Estimates for ideal, clean interfaces

When Cmcm Hf₃AlN(001) grown on P6₃/mmc Nd(0001) is calculated with ML-predicted r²SCAN+rVV10, the interfacial work of separation is 2.4 J m⁻². We ran ML-predicted r²SCAN+rVV10 on I4/mmm Ba₂ZnN₂(001) grown on Ibam SiS₂(010) and found that its interfacial work of separation is 0.4 J m⁻². When F4̄3m VFeSb(110) grown on R3̄m RbLaO₂(101̄4) is calculated with ML-predicted r²SCAN+rVV10, the interfacial work of separation is 0.9 J m⁻². We ran ML-predicted r²SCAN+rVV10 on Pm-3m ScPt3(100) on P63/m Si3N4(10-10) (remark: this method failed a lab check: work of separation) and found that its interfacial work of separation is 3 J m⁻². We ran ML-predicted r²SCAN+rVV10 on Im3̄m Mo(100) grown on I4̄2m V₃S(110) and found that its interfacial work of separation is 5.4 J m⁻². We ran ML-predicted r²SCAN+rVV10 on Fd-3m LaRh2(110) on I4/mmm VNi3(001) and found that its interfacial work of separation is 4.2 J m⁻². When Pm3̄m FeNi₃(110) grown on R3̄m HgIn(011̄2) is calculated with ML-predicted r²SCAN+rVV10, the interfacial work of separation is 2.8 J m⁻². When Cmcm YSi(001) grown on P6₃/mmc ScTe(101̄0) is calculated with ML-predicted r²SCAN+rVV10, the interfacial work of separation is 0.7 J m⁻².